ML-r²SCAN+rVV10 shifted to the HSE06 gap gives monoclinic barium strontium arsenide Ba9Sr3As8 [C2] an α_dir(589 nm) of 13 per μm.

ML-r²SCAN+rVV10 gives a-Sc0.46P0.33Si0.21O1.935 (remark: a learned potential made the glass) an average cation coordination number of 4.8.

ML-r2SCAN gives cubic MgZrPdCo intermetallic [F-43m] an Im ε_inter at ħω = 1.25 eV of 21.

ML-r²SCAN shifted to the HSE06 gap gives tetragonal silver beryllium gallium sulfide AgBe2GaS4 [I-42m] a refractive index at 589 nm (E ⊥ c) of 2.4.

ML-r²SCAN+rVV10 gives the NiAl(110)–ZrSi2(001) interface (remark: this method failed a lab check) a Young's contact angle of 70 °.

ML-r²SCAN with spin–orbit coupling gives monoclinic sodium lithium tungsten oxide Na2Li2WO4 [C2/m] a conduction band spin-splitting energy of 0 meV.

ML-r2SCAN gives orthorhombic Y4AuCSb [Cmcm] a vibrational Helmholtz energy A_vib at 100 K of 23 meV per atom.

ML-r²SCAN+rVV10 gives orthorhombic cesium cobalt vanadium sulfide Cs2CoVS4 [Fddd] a C33 of 35 GPa.

ML-r2SCAN predicts that the V_Ca^0 defect in orthorhombic calcium strontium oxide CaSr2O3 [Cmc2_1] (at the Ca-rich extreme) has a ΔM_tot of 1.6 μ_B.

ML-r²SCAN+U predicts that trigonal silver magnesium chromium fluoride AgMgCrF6 [P-31c] has an electron m* (∥ c) of 6 m_e.

ML-r2SCAN predicts that hexagonal Hf4BiGeCo2 [P-6m2] has a ΔEf with SOC of -0.3 eV/atom.

ML-r2SCAN predicts that Sr3(BH4)3(BO3) [Cmc21] has a vibrational Helmholtz energy A_vib at 1000 K of -16 meV per atom.